Machine-learning estimates, not calculations

* monoclinic HfO2, complex of Nb substituting for Hf and a Ni atom occupying a Hf site: ML-estimated HSE06 (remark: shallow levels aren't counted) (0/-1) level measured from the valence band maximum 1.46 eV
* Si-I, S replacing a Si atom paired with a Na_i interstitial: ML-HSE06 (remark: shallow levels aren't counted) energy of the +1/0 transition above the valence band top 1.04 eV
* sinoite (Si2N2O), F_O substitutional defect and Sr substituting for Si side by side: estimated HSE06 (remark: shallow levels aren't counted) ε(-1/-3) above the valence band maximum 5.56 eV
* α-Al2O3 (R-3c), C in place of one Al atom next to Sn substituting for Al: ML-estimated HSE06 (remark: shallow levels aren't counted) E(-3/-4) − E_VBM 6.58 eV
* zinc-blende GaAs (F-43m), extra, interstitial hydrogen atom beside lanthanum on the gallium site: surrogate HSE06 (remark: shallow levels aren't counted) +1/-1 level, VBM-referenced 0.94 eV
* cubic BN, Ga at a site normally held by B in the first coordination shell of the Be_B substitutional defect: ML-estimated HSE06 (remark: shallow levels aren't counted) ε(0/-1) − E_V 0.43 eV
* 4H-SiC (P63mc), F_C substitutional defect paired with one Fe atom in an interstitial position at nearest-neighbour distance: ML-estimated HSE06 (remark: shallow levels aren't counted) ε(+2/+1) − E_V 1.4 eV
* bixbyite In2O3, In vacancy beside Hf at an In site: ML-predicted HSE06 (remark: shallow levels aren't counted) +1/-2 level relative to the VBM 1.74 eV